Machine-learning estimates, not calculations

Calculations on a Hf vacancy defect complexed with La substituting for Hf in HfO2 in Pca2_1 with ML-HSE06 hybrid DFT (remark: shallow levels aren't counted) yield a (2−/3−) CTL above the VBM of 1.99 eV.